KWSbO6 (Ima2, No. 46); ML-r2SCAN; splitting of the top two valence bands 0.017 eV